compound, space group, theory, result
LaZrNi2P2, "P-3m1, #164", ML-r2SCAN, DOS at the Fermi level 0.532 per eV per atom
YAlTeSe, "R3m, #160", ML-r²SCAN+rVV10, vibrational contribution to the free energy at 200 K 0.0 meV per atom